Machine-learning estimates, not calculations

BaO2 (001) (I4/mmm) deposited on Ga2Se3 (010) (Cc); surrogate r²SCAN+rVV10; work of separation 0.53 J/m²
GeSe (001) (Pnma) deposited on NaHF2 (11-20) (R-3m); surrogate r²SCAN+rVV10; work of separation 0.24 J/m²
LaFeO3 (110) (Pnma) deposited on AlP (110) (F-43m); surrogate r²SCAN+rVV10; work of separation 1.72 J/m²
ScSi (001) (Cmcm) deposited on Mg (10-11) (P63/mmc); surrogate r²SCAN+rVV10; work of separation 1.43 J/m²
Pt (100) (Fm-3m) deposited on LaMg (110) (Pm-3m); surrogate r²SCAN+rVV10; work of separation 4.76 J/m²
La(001) on Ti-ended PbTiO3(100) (tetragonal perovskite structure); surrogate r²SCAN+rVV10 (remark: this method failed a lab check: a work of adhesion's change between two substrates); work of separation 2.71 J/m²
NaInS2 (10-11) (R-3m) deposited on CdBr2 (0001) (P63mc); surrogate r²SCAN+rVV10; work of separation 0.21 J/m²
Ti5Si3 (0001) (P63/mcm) deposited on Ag3PS4 (010) (Pmn21); surrogate r²SCAN+rVV10 (remark: this method failed a lab check: work of separation); work of separation 2.71 J/m²